iridium(001)–MnP-structured nickel monosilicide (210) interface / ML-r2SCAN+rVV10 (remark: this method failed a lab check) / contact angle θ 70 °